Compound; Symmetry; Method; Result
VZnSbZr; P2_1/c; ML-r2SCAN; interband ε2 (5 eV) 10.8
B3Ir2; R-3c; ML-r2SCAN; reflectance (450 nm) 45.1 %